Calculated results with some random noise added

[approximate HSE06] monoclinic HfO2 (P21/c), nearest-neighbour configuration of N on the O sublattice and Sr at a site normally held by Hf (remark: N_O–Sr_Hf(0) has rearranged away from the named sites; the host may rearrange around N_O–Sr_Hf(0)): ε(+2/0) above the valence band maximum = 1.62 eV
[approximate HSE06] wurtzite AlN, Ga_Al substitution beside Ca substituting for Al: stabilization energy of the pair in Ca_Al(-1) + Ga_Al(0) → Ca_Al–Ga_Al(-1) = 0.47 eV
[approximate HSE06] diamond cubic Si, 1NN complex of the Al_Si substitutional defect with Al on the Si sublattice: stabilization energy of the pair in Al_Si(-1) + Al_Si(-1) + 2 h⁺ → Al_Si–Al_Si(0) = 0.99 eV
[approximate HSE06] Sc2O3 (Ia-3), Zn(i) carrying total charge +2, bixbyite: migration enthalpy (in all three dimensions) = 0.19 eV
[approximate HSE06] bulk 2H-WSe2, nearest-neighbor pair of a Re atom occupying a W site and substitutional P on the Se sublattice (remark: the donor level of Re_W is probably too deep): binding energy at E_F = mid-gap = 0.69 eV
[approximate HSE06] α-quartz SiO2 (P3221), Mg on Si's site next to Sn on Si's site (remark: the host may rearrange around Mg_Si–Sn_Si(+2); the host may rearrange around Mg_Si–Sn_Si(0)): +2/0 level relative to the VBM = 0.27 eV
[approximate HSE06] 4H-SiC (P63mc), 1NN complex of substitutional Al on the Si site with the Si monovacancy (remark: Al_Si–v_Si(0) can rearrange into a lower defect; Al_Si–v_Si(-1) can rearrange into a lower defect; Al_Si–v_Si can rearrange into a lower defect): transition level above valence band (0/-1) = 0.72 eV
[approximate HSE06] rutile GeO2, As_Ge-N_O pair (remark: As_Ge–N_O(+6) may not be converged; the host may rearrange around As_Ge–N_O(+6); N_O(+5) can rearrange into a lower defect; N_O(+5) may not be converged; the host may rearrange around N_O(+5)): binding energy (positive if they attract) (As_Ge(+1) + N_O(+5) → As_Ge–N_O(+6)) = -1.1 eV
[approximate HSE06] monoclinic ZrO2 (P21/c), extra, interstitial fluorine atom beside fluorine in place of one oxygen atom (remark: F_O–F_i can rearrange into a lower defect; F_i can rearrange into a lower defect): equilibrium binding energy at the conduction band's bottom = 0.29 eV
[approximate HSE06] wurtzite GaN, Sc on Ga's site next to Zn on Ga's site: complex binding energy with E_F at the valence band's top = 0.2 eV
[approximate HSE06] hexagonal La2O3 (P-3m1), complex of one N atom in place of a host O atom and a single N atom replacing O at nearest-neighbour separation (remark: N_O–N_O(+4) may not be converged; the host may rearrange around N_O(+2); a level of N_O–N_O may be missing): binding energy of the +4 complex = 3.95 eV
[approximate HSE06] wurtzite BeO (P63mc), B_Be-Li_Be complex: charge-conserving binding energy for B_Be(+1) + Li_Be(0) → B_Be–Li_Be(+1) = 0.19 eV
[approximate HSE06] zinc-blende GaAs (F-43m), N on As's site next to a vacancy of As (remark: N_As–v_As(-3) can rearrange into a lower defect; N_As–v_As can rearrange into a lower defect; at or just beyond a band edge in HSE06): transition level above valence band (-1/-3) = 1.85 eV
[approximate HSE06] diamond (C), N_C-Si_C pair: binding energy (attraction positive) for N_C(+1) + Si_C(0) → N_C–Si_C(+1) = 1.5 eV
[approximate HSE06] beta-Ga2O3, Hf-on-Ga substitution directly beside substitutional Zn on the Ga site: defect-pair binding energy for Hf_Ga(+1) + Zn_Ga(-1) → Hf_Ga–Zn_Ga(0) = 0.67 eV
[approximate HSE06] alpha-Al2O3, nearest-neighbor pair of La at an Al site and a F atom occupying an O site: (+1/-1) level measured from the valence band maximum = 6.29 eV